Within ML-HSE06, CaCrCuAs2 (I-4m2) is found to have an estimated band gap E$_{g}$ of 0.00 eV.
Ge/Al0.5625Ga0.4375As0.75P0.25 on GaAs(110) was studied in ML-HSE06+SOC (remark: this method failed a lab check), where its conduction band step from Ge to Al$_{0.5625}$Ga$_{0.4375}$As$_{0.75}$P$_{0.25}$ equals 0.20 eV.
K$_{2}$Li(CO$_{3}$)(HCO$_{3}$)·2H$_{2}$O(100) surface (Pnma) (from the bulk band edges) was studied in ML-r²SCAN+rVV10, where its ionization potential (IP) equals 5.65 eV.
A neutral nitrogen vacancy (VN) in Cr$_{3}$N$_{8}$Ti$_{4}$ (R$\bar{3}$m) (N-rich) was studied in ML-r2SCAN, where its E$_{form}$ equals 1.07 eV.
Within ML-r2SCAN, Si in dilute solid solution in bcc Nb is found to have a solution energy referenced to the solute's elemental chemical potential of -1.10 eV.
CaCo$_{3}$Ni$_{8}$O$_{32}$P$_{8}$ (P1) was studied in ML-r²SCAN+U+rVV10 and HSE06, where its static relative permittivity equals 7.9.
A dilute B solute on P's site in P (Cmce) was studied in ML-r²SCAN+rVV10, where its solution energy referenced to the solute's elemental chemical potential equals 0.88 eV.
Within ML-HSE06, a substitutional platinum impurity at the zinc site (PtZn) in Cu$_{2}$GeS$_{4}$Zn (Pmn2$_{1}$) (remark: further charges may be stable) is found to have an acceptor level (−/0) above E$_{v}$ of 0.96 eV.
Within ML-r2SCAN, the (100) surface of LaNi3Ga4 (P4/mbm) is found to have a γ$_{surf}$ of 1.33 J/m².
Within ML-r²SCAN with hybrid band edges, an a-Nd$_{0.7}$Dy$_{0.3}$O$_{1.5}$/Ga$_{2}$AsSb stack (remark: a learned potential made the glass; this method failed a lab check; 4f levels left out) is found to have a conduction band offset (Nd$_{0.7}$Dy$_{0.3}$O$_{1.5}$ minus Ga$_{2}$AsSb) of 2.22 eV.
SiO$_{2}$-La$_{2}$O$_{3}$-MgO-TiO$_{2}$ glass (molar ratio 69.3:11.7:12.3:6.7) was studied in ML-r2SCAN (remark: a learned potential made the glass), where its form. energy equals -3.12 eV/atom.
Within an ML model of a dielectric-dependent hybrid+SOC, β-Al0.75Ga1.25O3/β-AlGaO3 on β-Al0.25Ga1.75O3(010) (remark: this method failed a lab check) is found to have a conduction band step from β-Al$_{0.75}$Ga$_{1.25}$O$_{3}$ to β-AlGaO$_{3}$ of 0.31 eV.
Within ML-r²SCAN+rVV10 with HSE06 band edges, MgGeN$_{2}$(100) grown on CdTe(110), lattice match 2 is found to have a valence band step from CdTe to MgGeN$_{2}$ of -1.24 eV.
Mn$_{2}$O$_{12}$W$_{3}$ (P2$_{1}$/c) was studied in ML-r²SCAN+U, where its conduction-band effective mass equals 8.8 m_0.
RuS$_{2}$ (Pc) was studied in ML-r2SCAN, where its effective mass of holes equals 1.53 m_0.
The (211) surface of Ba2RhN (P4/mmm) was studied in ML-r²SCAN+rVV10, where its γ$_{surf}$ equals 0.68 J/m².
Pb(111) on In2O3(01−12) (corundum structure) was studied in ML-r²SCAN+rVV10 with HSE06 band edges, where its electron barrier height equals -0.23 eV.
Within ML-r²SCAN+rVV10, MgPd$_{3}$ (Pm$\bar{3}$m) is found to have a bulk elastic modulus of 151 GPa.
The (100) surface of CsZr16NbSe18S3 (Pmm2) was studied in ML-r2SCAN, where its work function Φ equals 2.64 eV.
Dy12FeCo3O24 (C2) was studied in ML-r2SCAN, where its shear modulus equals 71 GPa.
Within ML-r²SCAN+rVV10, Al$_{2}$Cd$_{2}$S$_{3}$Te$_{2}$ (P$\bar{3}$m1) (remark: without LO-TO splitting) is found to have a top zone-centre optical mode of 556 cm-1.
Within ML-r²SCAN+rVV10, In$_{0.48}$Ga$_{0.44}$Sn$_{0.08}$O$_{1.54}$ glass (remark: a learned potential made the glass) is found to have a mass density (ρ) of 6.23 g cm⁻³.
Within ML-r²SCAN+rVV10, Sb(0001) deposited on YTaO$_{4}$(010) (remark: this method failed a lab check) is found to have a work of separation (WoS) of 0.30 J/m².
Mo(110) deposited on Sn-terminated SrSnO$_{3}$(010) was studied in ML-r²SCAN+rVV10 with HSE06 band edges, where its electron barrier height equals 0.22 eV.